Dy2Zr2O7 features an ML-estimated high-frequency dielectric constant of 4.04.
Ca2ZnP2 features an ML-estimated high-frequency dielectric constant of 7.9.
FeN3 features an ML-estimated high-frequency dielectric constant of 8.1.
CaCu3C4S12 features an ML-estimated high-frequency dielectric constant of 4.87.
Sn0.9628Si0.0196S features an ML-estimated high-frequency dielectric constant of 13.3.
LiMnS4 features an ML-estimated high-frequency dielectric constant of 5.6.